1. orthorhombic Sr₂GeSe₄ (Ama2), Sb atom occupying a Ge lattice site: ML-HSE06 (remark: further charges may be stable) (+1/0) defect level above the top of the valence band 1.87 eV
2. Ca2Ti3O8 (C2/m), Tb on Ti's site: ML-HSE06 (remark: further charges may be stable; 4f levels left out) (0/-1) defect level above the top of the valence band 0.81 eV